Estimated by a model fitted to DFT

## P-3m1 PtTe2(0001) on P42/nmc HfO2(101)
estimated r²SCAN+rVV10 results
remark: this method failed a lab check: work of separation
interface separation energy: 0.41 J m⁻²

## hexagonal Mo₂GaC(0001)/fcc copper(100) stack
estimated r²SCAN+rVV10 results
interface separation energy: 4.41 J m⁻²

## tetragonal yttrium tetraboride (001)/cubic MgAg(100) stack
estimated r²SCAN+rVV10 results
interface separation energy: 2.54 J m⁻²

## cubic barium selenide (100)/γ-AgI(110) stack
estimated r²SCAN+rVV10 results
interface separation energy: 0.4 J m⁻²

## cubic thorium mononitride (100)/hexagonal BaAg₅(112̄1) stack
estimated r²SCAN+rVV10 results
interface separation energy: 1.53 J m⁻²

## orthorhombic YGe₃(010)/tetragonal Hf₃Ge₂(110) stack
estimated r²SCAN+rVV10 results
interface separation energy: 2.99 J m⁻²

## orthorhombic silver sulfate (001)/trigonal palladium thiophosphate (0001) stack
estimated r²SCAN+rVV10 results
interface separation energy: 0.33 J m⁻²

## hexagonal cobalt(0001)/fcc nickel(110) stack
estimated r²SCAN+rVV10 results
interface separation energy: 3.87 J m⁻²

## cubic ScPt₃(100)/cubic aluminum arsenide (100) stack
estimated r²SCAN+rVV10 results
remark: this method failed a lab check: work of separation
interface separation energy: 3.45 J m⁻²

## fcc nickel(110)/rhombohedral KPrS₂(101̄4) stack
estimated r²SCAN+rVV10 results
remark: this method failed a lab check: work of separation
interface separation energy: 1.45 J m⁻²

## C2/c LaNbO4(110) on Pnma SrGd2O4(001)
estimated r²SCAN+rVV10 results
interface separation energy: 1.1 J m⁻²

## cubic iron(II,III) oxide (100)/cubic gallium antimonide (100) stack
estimated r²SCAN+rVV10 results
remark: this method failed a lab check: work of separation
interface separation energy: 1.24 J m⁻²

## orthorhombic titanium monosilicide (210)/pyroxene-type BiGaO₃(100) stack
estimated r²SCAN+rVV10 results
remark: this method failed a lab check: work of separation
interface separation energy: 1.9 J m⁻²

## cubic yttrium dihydride (111)/cubic lutetium monosulfide (100) stack
estimated r²SCAN+rVV10 results
interface separation energy: 0.95 J m⁻²

## fcc gold(110)/cubic cobalt chromite (110) stack
estimated r²SCAN+rVV10 results
remark: this method failed a lab check: work of separation
interface separation energy: 1.18 J m⁻²

## orthorhombic red lead (100)/cubic strontium telluride (100) stack
estimated r²SCAN+rVV10 results
interface separation energy: 0.7 J m⁻²

## NaTl-type LiGa(100)/rock-salt magnesium oxide (100) stack
estimated r²SCAN+rVV10 results
remark: this method failed a lab check: work of separation
interface separation energy: 0.7 J m⁻²

## cubic trivanadium silicide (111)/trigonal Ni₂In₃(0001) stack
estimated r²SCAN+rVV10 results
interface separation energy: 3.09 J m⁻²

## cubic lanthanum hexaboride (111)/hexagonal vanadium aluminum carbide (0001) stack
estimated r²SCAN+rVV10 results
interface separation energy: 4.09 J m⁻²

## P42/n Nb3Si(110) on P-31m Ta2N(10-10)
estimated r²SCAN+rVV10 results
interface separation energy: 4.75 J m⁻²

## CuZn(110)/TaN-terminated tantalum nitride (0001) (ε-TaN structure) interface
estimated r²SCAN+rVV10 results
remark: this method has passed no lab check, and failed one on pairs that react
work of interfacial separation per unit area: 2.05 J m⁻²

## orthorhombic vanadium monoboride (111)/rhombohedral barium hexafluorogermanate (112̄0) stack
estimated r²SCAN+rVV10 results
remark: this method failed a lab check: work of separation
interface separation energy: 0.62 J m⁻²

## cubic scandium antimonide (100)/D03 triiron silicide (111) stack
estimated r²SCAN+rVV10 results
interface separation energy: 2.04 J m⁻²

## α-MoGe₂(101)/trigonal magnesium bromide (0001) stack
estimated r²SCAN+rVV10 results
remark: this method failed a lab check: work of separation
interface separation energy: 0.39 J m⁻²

## Pm-3m ScAl3(111) on C2/m Ga4GeO8(20-1)
estimated r²SCAN+rVV10 results
remark: this method failed a lab check: work of separation
interface separation energy: 1.13 J m⁻²

## Pm-3m ScRh3(110) on R-3m PdCoO2(0001)
estimated r²SCAN+rVV10 results
interface separation energy: 4.28 J m⁻²

## cubic indium antimonide (110)/orthorhombic indium monosulfide (100) stack
estimated r²SCAN+rVV10 results
interface separation energy: 0.33 J m⁻²

## C15 ZrW₂(111)/cubic antiperovskite Ca₃PN(110) stack
estimated r²SCAN+rVV10 results
remark: this method failed a lab check: work of separation
interface separation energy: 2.18 J m⁻²

## Pm-3m RuAl(100) on P42/mnm MgF2(110)
estimated r²SCAN+rVV10 results
remark: this method failed a lab check: work of separation
interface separation energy: 0.83 J m⁻²

## Cr(110) on Ni2Si(101) (Co2Si structure)
estimated r²SCAN+rVV10 results
remark: this method has passed no lab check, and failed one on pairs that react
work of interfacial separation per unit area: 4.33 J m⁻²

## hexagonal ruthenium(0001)/tetragonal thulium oxyiodide (001) stack
estimated r²SCAN+rVV10 results
remark: this method failed a lab check: work of separation
interface separation energy: 0.75 J m⁻²

## iridium(111)/Sr-terminated strontium zirconate (010) (orthorhombic perovskite type) interface
estimated r²SCAN+rVV10 results
remark: this method failed a lab check: a work of adhesion's change between two substrates
work of interfacial separation per unit area: 1.11 J m⁻²